Q: What does ML-r2SCAN give for amorphous B65Si22Hf13 (remark: a learned potential made the glass)?
A: The formation energy per atom is 0.0 eV/atom.

Task: estimate the ML-r2SCAN result for melt-quenched amorphous Co₀.₈₄W₀.₀₆Ge₀.₁ (remark: a learned potential made the glass).
Answer: formation energy per atom 0.1 eV/atom

Task: estimate the ML-r²SCAN+rVV10 result for glassy Si₀.₃₄Ga₀.₃₁Mg₀.₂₁Ti₀.₁₄O₁.₆₄ (remark: a learned potential made the glass).
Answer: formation energy per atom -2.7 eV/atom

Task: estimate the ML-r²SCAN+rVV10 result for amorphous La65Hf35 oxynitride with 81% N (remark: a learned potential made the glass).
Answer: formation energy per atom -2.1 eV/atom

Q: What does ML-r2SCAN give for glassy Al₀.₂₈Sn₀.₁₆Si₀.₁₉B₀.₃₇ (remark: a learned potential made the glass)?
A: The formation energy per atom is 0.1 eV/atom.

Q: What does ML-r²SCAN+rVV10 give for glassy Hf₀.₄₄Al₀.₃₄Si₀.₂₂O₁.₈₃ (remark: a learned potential made the glass)?
A: The formation energy per atom is -3.4 eV/atom.

Q: What does ML-r²SCAN+rVV10 give for glassy Ta₀.₅₄Pb₀.₂₈Hf₀.₁₈O₁.₉₉ (remark: a learned potential made the glass)?
A: The formation energy per atom is -2.9 eV/atom.

Task: estimate the ML-r²SCAN+rVV10 result for glassy Zn₀.₁In₀.₀₅As₀.₃₃Se₀.₅₂ (remark: a learned potential made the glass).
Answer: formation energy per atom -0.2 eV/atom